# Output of a DFT surrogate (not first-principles results)

Ta2RaK2O7 in P2 by ML-GW (G0W0 from r2SCAN) => estimated band gap 4.28 eV
BaYSnP3 in Cmcm by ML-HSE06 => estimated band gap 0.48 eV
CoTa3La4S in I4_1md by ML-HSE06 => estimated band gap 0.00 eV
Bi2Ca3Te6 in R-3m by ML-HSE06 => estimated band gap 1.29 eV
Ba2NiPd3O12 in C2/m by ML-HSE06 => estimated band gap 0.73 eV
Li3La3CdFe2Te4Pt6 in R-3m by ML-HSE06 => estimated band gap 0.00 eV
AuNi2Y3 in P4/mmm by ML-HSE06 => estimated band gap 0.00 eV
Sc2CaTe4 in Pnma by ML-DD-RSH-CAM with spin-orbit coupling => estimated band gap 1.02 eV
UPa3Rb4O12 in Im-3m by an ML model of an optimally tuned hybrid with spin-orbit coupling => estimated band gap 4.41 eV
Li3TeI in P21/m by ML-HSE06 => estimated band gap 3.69 eV
Rb2Ag4S3 in C2/m by an ML model of an optimally tuned hybrid with spin-orbit coupling => estimated band gap 1.26 eV
Ag5H2F12 in P2_1/c by ML-HSE06 => estimated band gap 2.22 eV
NaCaF3 in Pm-3m by an ML model of an optimally tuned hybrid with spin-orbit coupling => estimated band gap 10.68 eV
Rb2LiP11 in R32 by ML-HSE06 => estimated band gap 2.77 eV
ErAl2B28 in P1 by ML-HSE06 (remark: 4f levels left out) => estimated band gap 0.49 eV
Y2CBrF in P3m1 by ML-HSE06 => estimated band gap 1.88 eV
Re2Mg2SmBa5N9 in P-6m2 by ML-HSE06 (remark: 4f levels left out) => estimated band gap 1.63 eV
Rb3K3Zn4Sn3Se13 in R3m by ML-HSE06 => estimated band gap 2.20 eV
Y12Dy3GeC3S11 in C2 by ML-HSE06 (remark: 4f levels left out) => estimated band gap 0.00 eV
CsInSeO3I2 in P2_1/m by ML-HSE06 => estimated band gap 4.01 eV
RbCeCdSe3 in Cmcm by ML-HSE06 => estimated band gap 3.09 eV
In3U2Cs2SiSe10 in C2/m by ML-HSE06 => estimated band gap 1.21 eV
NiCaGe in P2_13 by ML-HSE06 => estimated band gap 0.00 eV
C8H12I2O4S2Zn in P2_1 by ML-HSE06 => estimated band gap 4.16 eV